These calculated values have been blurred a little, so none is exact

- 4H-SiC, C–Si complex (CSi–SiC): approximate HSE06 binding energy (positive if they attract) (between neutral defects) 2.41 eV
- monoclinic HfO2, Sn–O complex (Sn_Hf–O_i): approximate HSE06 binding energy (positive if they attract) (Sn_Hf(0) + O_i(0) → Sn_Hf–O_i(0)) -0.01 eV